Surrogate-model predictions

SiC (space group P63mc, No. 186), migration of the manganese interstitial, 4H, charge state +3 / ML-predicted DFT-HSE06 / migration barrier 2.93 eV